# Surrogate-model predictions for possibly hypothetical materials

1. Hf4Nb2Fe17Pd4N2 [R3m], (0001) surface: an ML model of the study of adsorption in HSE06+D4 (starting from r2SCAN's structures) ΔE_ads of H (HSE06-D4) -0.93 eV